# A fitted model's guesses for known or invented materials (not simulated directly)

Compound & Symmetry & Case & Method & Remark & Result \\
\hline
Al12Sn3Ga & Pnma & - & ML-r2SCAN meta-GGA & - & shear elastic modulus 21.0 GPa \\
Cs2NaLaH6 & P21 & (001) surface & ML-r2SCAN meta-GGA & - & E_vac − E_VBM 3.86 eV \\
β-Ga2O3(100) with a NiAs2 overlayer & - & - & ML-r²SCAN with HSE06 band edges & this method failed a lab check & Schottky barrier height for electrons 1.07 eV \\
CaMgF4 & P4/nbm & - & ML-r2SCAN meta-GGA & without LO-TO splitting & top zone-centre optical mode 513 1/cm \\
LiAg3SnF12 & P1 & - & ML-r²SCAN+U & - & compression modulus 30.3 GPa \\
delta-Gd6UO12 & - & As_O center & ML-r²SCAN with HSE06 band edges & further charges may be stable & (0/1−) level relative to the valence band maximum 2.56 eV \\
Sr6EuY8PSe6 & Cm & - & ML-r²SCAN+rVV10 & - & plasma frequency 1.33 eV \\
Tb2Y3Sn8Ge4Pd4 & I4/mmm & - & ML-DFT (PBEsol) & - & intrinsic resistivity at 300 K 37.4 micro-ohm cm \\
PF3 & P213 & (310) slab & ML-r2SCAN meta-GGA & - & surface energy σ 0.03 J m⁻² \\
AgInSeS & Cc & Mn_In center & ML-HSE06 hybrid DFT & further charges may be stable & (0/1−) level relative to the valence band maximum 0.22 eV \\
SnVN3 & Pmn21 & - & ML-r²SCAN+rVV10 & - & enthalpy of formation -0.37 eV per atom \\
Ca2AlSbO6 & P21/c & at 300 K & ML-r2SCAN meta-GGA & - & κ_L (isotopically pure) 7.8 W/m·K \\